ML-HSE06 predicts that Mg3Zr2O7 (Cmcm) has an electronic dielectric constant of 3.75. ML-r2SCAN on a learned potential's paths gives Pt migration by the vacancy mechanism in Pt2Si (Pnma) (path: the easiest) a barrier height for migration of 1.35 eV.